{"compound": "tetragonal Rh4Co2Zn8Zr2Sr", "space_group": "P4/mmm", "system": "(001) facet", "method": "ML-r²SCAN", "work function [eV]": 2.16}